All results below come from a machine-learned surrogate that estimates what the named method would give; none is a calculation or measurement. Some random noise has been added.

For a complex of C at a site normally held by Zn and a single Nb interstitial at nearest-neighbour separation in ZnO (P63mc), the binding energy (drop in energy from two distant neutral defects to one neutral pair) at the ML-predicted HSE06 level of theory is 4.1 eV.
For a system consisting of Al on the Si sublattice paired with the O_i defect at nearest-neighbour distance in β-Si3N4, the ML-predicted HSE06 neutral complex binding energy is about 1.53 eV.
What does ML-predicted HSE06 give for the pair dissociation energy (energy needed to split the neutral pair into isolated neutral defects) of a pair of adjacent defects in TiO2 (I41/amd) comprising interstitial Ag and the Ni interstitial? about -0.1 eV.
Question: For the first-neighbour pair formed by the O_i defect and a single As atom replacing In in bixbyite In2O3, what is the pairing energy (isolated neutral defects minus neutral pair, positive if bound) in ML-predicted HSE06? Answer: 0.79 eV.
The ML-predicted HSE06 defect-pair binding energy (all species neutral, positive for attraction) for the Fe-on-Zn substitution directly beside a single Se vacancy in ZnSe (F-43m) is about 1.1 eV.
Checked the ML-predicted HSE06 defect binding energy (pair and separate parts all uncharged, positive means bound) for interstitial Ru and substitutional Pt on the Sn site in adjacent positions in the rutile SnO2 lattice and got 2.19 eV.
Checked the ML-predicted HSE06 defect binding energy (pair and separate parts all uncharged, positive means bound) for InP containing an interstitial Cl atom and a single H atom replacing P as nearest neighbours and got 3.34 eV.
Based on ML-predicted HSE06, the binding energy (cost of moving the two defects far apart, all species neutral) for a vacant O site with substitutional C on the O site as its nearest neighbour in ZnO (P63mc) is estimated at about 1.07 eV.
For substitutional Se on the O site in the first coordination shell of one Al atom in an interstitial position in β-Ga2O3, we find the ML-predicted HSE06 defect-pair binding energy (all species neutral, positive for attraction) to be -1.0 eV.
As for a complex of substitutional Ni on the W site and Sc at an interstitial site at nearest-neighbour separation in bulk 2H-WSe2, the pair dissociation energy (energy needed to split the neutral pair into isolated neutral defects) with ML-predicted HSE06 comes out at about 2.8 eV.
According to ML-predicted HSE06, the defect-defect binding energy for a vacant O site directly beside a single Co interstitial in monoclinic HfO2 (remark: all defects neutral) equals about 1.6 eV.
Q: What is the ML-predicted HSE06 pair binding strength (energy by which the neutral pair lies below its separate neutral constituents) for an extra O atom between lattice sites and Au at a site normally held by Si on neighbouring sites in 4H-SiC? A: 1.4 eV.
If ML-predicted HSE06 is used for the H_O substitutional defect and the Zn interstitial side by side in La2O3 (P-3m1), the resulting pairing energy (isolated neutral defects minus neutral pair, positive if bound) is 2.9 eV.
For one Sc atom in an interstitial position and substitutional C on the N site side by side in AlN, ML-predicted HSE06 gives the pairing energy (isolated neutral defects minus neutral pair, positive if bound) as 5.04 eV.
For the nearest-neighbour configuration of La at a site normally held by Ga and an extra Pd atom between lattice sites in GaP, we find the ML-predicted HSE06 neutral-pair binding energy to be 0.51 eV.
With the ML-predicted HSE06 functional, the neutral complex binding energy for a vacancy left by a missing S atom paired with Br on the S sublattice at nearest-neighbour distance in WS2 (P63/mmc) works out to about 0.3 eV.
Here the binding energy (energy released when two neutral defects form a neutral pair) for In0.5Ga0.5As, with In and Ga in alternate (001) planes (the real alloy is mostly random) containing an interstitial Ag atom and substitutional Mg on the Ga site as nearest neighbours is given by ML-predicted HSE06 as 1.09 eV.
If you need the pair binding energy (neutral charge states, negative if unbound) for the 1NN complex of a single O interstitial with one Cr atom in an interstitial position in rutile TiO2, ML-predicted HSE06 gives 2.7 eV.
